Estimates, from a fitted model

The ML-estimated melting point of CsGaHg3I3Cl4 is usually quoted as 484 K.